Bi1 Co1 O3 in I$\bar{4}$m2 by ML-r2SCAN+U => m$_h$* along c 2.73 mₑ
Br12 In3 Rb1 Tl2 in R$\bar{3}$m by ML-DFT-r2SCAN => m$_h$* along c 7.5 mₑ
BaPbGeO4 in P-1 by ML-DFT-r2SCAN => m$_h$* along c 4.0 mₑ
CaBPO5 in P3121 by ML-DFT-r2SCAN => m$_h$* along c 0.81 mₑ
F10 K1 Rb5 Ru1 in P2$_1$/c by ML-DFT-r2SCAN => m$_h$* along c 28.8 mₑ
Ca4 Ir1 O12 V3 in P4/m by ML-r2SCAN+U => m$_h$* along c 2.85 mₑ
Ba3 N1 Sb1 in P6$_3$/mmc by ML-r2SCAN+rVV10 => m$_h$* along c 0.199 mₑ
C3 Hf2 K3 N21 in Pc by ML-DFT-r2SCAN => m$_h$* along c 8.3 mₑ
In1 O2 Rb1 in P6$_3$/mmc by ML-DFT-r2SCAN => m$_h$* along c 5.8 mₑ
Ba6Lu4Bi2O15 in I4/mmm by ML-DFT-r2SCAN => m$_h$* along c 4.1 mₑ
Cd1 Ge1 Li2 O4 in Pmn2$_1$ by ML-DFT-r2SCAN => m$_h$* along c 4.0 mₑ
Ag2 Hg1 S2 in C2/m by ML-r2SCAN+rVV10 => m$_h$* along c 0.96 mₑ
Ba4 Ca2 Mo4 O19 in P31m by ML-DFT-r2SCAN => m$_h$* along c 15.2 mₑ
Al2 Ca1 H8 in P2$_1$2$_1$2$_1$ by ML-DFT-r2SCAN => m$_h$* along c 1.91 mₑ
Ba8 Cl4 N1 P3 in R$\bar{3}$m by ML-r2SCAN+rVV10 => m$_h$* along c 10.0 mₑ
B1 Ga1 Se4 Zn2 in I$\bar{4}$ by ML-DFT-r2SCAN => m$_h$* along c 0.58 mₑ
Al2 O6 U1 in C2/c by ML-r2SCAN+rVV10 => m$_h$* along c 2.10 mₑ
C$_{12}$H$_{18}$NaN$_5$O$_3$S in Pmn2$_1$ by ML-r2SCAN+rVV10 => m$_h$* along c 9.5 mₑ
K6ZnSe4 in P63mc by ML-r2SCAN+rVV10 => m$_h$* along c 2.19 mₑ
N4 Nb1 O1 Ta1 Zr1 in Cmc2$_1$ by ML-DFT-r2SCAN => m$_h$* along c 1.13 mₑ
Cl6 Ge1 Li2 Mg1 in R3 by ML-r2SCAN+rVV10 => m$_h$* along c 3.8 mₑ
H1 La1 Sb1 in R3m by ML-DFT-r2SCAN => m$_h$* along c 0.72 mₑ
B2 Ni1 O6 Sr2 in R$\bar{3}$m by ML-r2SCAN+U => m$_h$* along c 8.6 mₑ
Al2 O10 Se2 Te1 in Pnma by ML-DFT-r2SCAN => m$_h$* along c 7.4 mₑ